Estimated by a model fitted to DFT

zinc-blende CdTe, N_Te + V_Te complex in charge state +3
functional: estimated HSE06
migration barrier: 1.54 eV

monoclinic ZrO2 in P21/c, complex of aluminum at a zirconium site and a carbon atom at an interstitial site
functional: surrogate HSE06
neutral-state association energy: 3.72 eV

4H-SiC, Cl_i defect and the P_C substitutional defect on neighbouring sites
functional: ML-predicted HSE06
charge-conserving binding energy for P_C(+1) + Cl_i(-1) → P_C–Cl_i(0): 0.56 eV

Si, 0 state of I_Si bound to a nearest-neighbour Si vacancy, diamond-cubic
functional: estimated HSE06
diffusion barrier: 1.88 eV

β-Ga2O3, nearest-neighbor pair of nitrogen substituting for oxygen and carbon in place of one oxygen atom
functional: surrogate HSE06
remark: shallow levels aren't counted
E(+5/+4) − E_VBM: 0.65 eV

bixbyite In2O3, zirconium at an indium site beside sodium on the indium site
functional: ML-estimated HSE06
remark: shallow levels aren't counted
transition level for +2/+1 relative to the VBM: 0.06 eV

bixbyite Y2O3, Mn on Y's site next to Sc on Y's site
functional: estimated HSE06
remark: shallow levels aren't counted
E(0/-1) − E_VBM: 2.55 eV

2H-WS2 in P63/mmc, Si replacing a W atom paired with W replacing a S atom
functional: ML-estimated HSE06
binding energy for Si_W(-1) + W_S(0) → Si_W–W_S(-1): 0.47 eV